Surrogate-model predictions for real and hypothetical materials

RhSn in contact with H-terminated diamond(111)
functional: ML-r2SCAN with HSE06 band edges
remark: this method failed a lab check
n-type Schottky barrier: 4.81 eV

YCu5 in contact with SiGe(001)
functional: ML-r2SCAN with HSE06 band edges
remark: this method failed a lab check
n-type Schottky barrier: 0.38 eV

V2Ga5 in contact with Ga2AsSb(001)
functional: ML-r2SCAN with HSE06 band edges
remark: this method failed a lab check
n-type Schottky barrier: 0.19 eV

WN in contact with AlN(000-1)
functional: ML-r2SCAN with HSE06 band edges
remark: this method failed a lab check
n-type Schottky barrier: 2.77 eV

ScIr2 in contact with GaN(10-10)
functional: ML-r2SCAN with HSE06 band edges
remark: this method failed a lab check
n-type Schottky barrier: 1.29 eV

NiGe in contact with AlN(000-1)
functional: ML-r2SCAN with HSE06 band edges
remark: this method failed a lab check
n-type Schottky barrier: 2.68 eV

ScRh3 in contact with GaP(001)
functional: ML-r2SCAN with HSE06 band edges
remark: this method failed a lab check
n-type Schottky barrier: 1.02 eV

PtIn2 in contact with 6H-SiC(0001)
functional: ML-r2SCAN with HSE06 band edges
remark: this method failed a lab check
n-type Schottky barrier: 1.30 eV

ZrGa in contact with AlGaAs2(110)
functional: ML-r2SCAN with HSE06 band edges
remark: this method failed a lab check
n-type Schottky barrier: 0.74 eV

PtIn2 on AlGaN2(000-1)
functional: ML-r2SCAN with HSE06 band edges
remark: this method failed a lab check
n-type Schottky barrier: 2.89 eV

YGa6 on ZnO(10-10)
functional: ML-r2SCAN with HSE06 band edges
remark: this method failed a lab check
n-type Schottky barrier: -0.29 eV

Sc on 6H-SiC(000-1)
functional: ML-r2SCAN with HSE06 band edges
remark: this method failed a lab check
n-type Schottky barrier: 0.82 eV

Ti2Cu3 in contact with AlGaN2(000-1)
functional: ML-r2SCAN with HSE06 band edges
remark: this method failed a lab check
n-type Schottky barrier: 1.49 eV

Hf2Au on H-terminated diamond(111)
functional: ML-r2SCAN with HSE06 band edges
remark: this method failed a lab check
n-type Schottky barrier: 4.73 eV

Ni2In on 6H-SiC(000-1)
functional: ML-r2SCAN with HSE06 band edges
remark: this method failed a lab check
n-type Schottky barrier: 1.16 eV

ScPd in contact with AlN(000-1)
functional: ML-r2SCAN with HSE06 band edges
remark: this method failed a lab check
n-type Schottky barrier: 2.11 eV

LaOs2 in contact with SiGe(110)
functional: ML-r2SCAN with HSE06 band edges
remark: this method failed a lab check
n-type Schottky barrier: 0.65 eV

HfGe in contact with InAlAs2(001)
functional: ML-r2SCAN with HSE06 band edges
remark: this method failed a lab check
n-type Schottky barrier: 0.53 eV

Lu5Si3 in contact with Si(110), with interfacial In
functional: ML-r2SCAN with HSE06 band edges
remark: this method failed a lab check
n-type Schottky barrier: 0.37 eV

CuZn in contact with F-terminated diamond(111)
functional: ML-r2SCAN with HSE06 band edges
remark: this method failed a lab check
n-type Schottky barrier: 0.72 eV

TiAl2 in contact with Si(111), with interfacial La
functional: ML-r2SCAN with HSE06 band edges
remark: this method failed a lab check
n-type Schottky barrier: 0.27 eV

PtTe in contact with Si(001), with interfacial As
functional: ML-r2SCAN with HSE06 band edges
remark: this method failed a lab check
n-type Schottky barrier: 0.49 eV

Ir2Si in contact with Cd2SeTe(110)
functional: ML-r2SCAN with HSE06 band edges
remark: this method failed a lab check
n-type Schottky barrier: -0.07 eV

YSb in contact with InGaP2(001)
functional: ML-r2SCAN with HSE06 band edges
remark: this method failed a lab check
n-type Schottky barrier: 0.78 eV

PdGa on GaN(0001)
functional: ML-r2SCAN with HSE06 band edges
remark: this method failed a lab check
n-type Schottky barrier: 1.16 eV

TiAl2 in contact with GaAs(001)
functional: ML-r2SCAN with HSE06 band edges
remark: this method failed a lab check
n-type Schottky barrier: 0.44 eV

ScCu in contact with diamond(001)
functional: ML-r2SCAN with HSE06 band edges
remark: this method failed a lab check
n-type Schottky barrier: 4.12 eV

CoSi2 on ZnO(10-10)
functional: ML-r2SCAN with HSE06 band edges
remark: this method failed a lab check
n-type Schottky barrier: -0.15 eV

Zr3Cu4Si2 in contact with Ga2AsSb(001)
functional: ML-r2SCAN with HSE06 band edges
remark: this method failed a lab check
n-type Schottky barrier: 0.07 eV

HfOs on Ge(111)
functional: ML-r2SCAN with HSE06 band edges
remark: this method failed a lab check
n-type Schottky barrier: 0.46 eV

TaSn2 in contact with InP(110)
functional: ML-r2SCAN with HSE06 band edges
remark: this method failed a lab check
n-type Schottky barrier: 0.42 eV

PtBi2 in contact with Si(001)
functional: ML-r2SCAN with HSE06 band edges
remark: this method failed a lab check
n-type Schottky barrier: 0.68 eV